Approximate values from a learned model for materials that may not exist

crystal	space group	functional	coefficient α of the linear-in-k spin splitting in the conduction band [eV Å]
Ba5Ga4Se4S7	Imm2	ML-r²SCAN with spin–orbit coupling	0.0831